# Values estimated by a neural network for known or invented materials (not calculations)

According to ML-r²SCAN+rVV10, the orthorhombic SrRuO3(010)/cubic CrN(100) interface (remark: this method failed a lab check) has a work of separation of 3.52 J/m².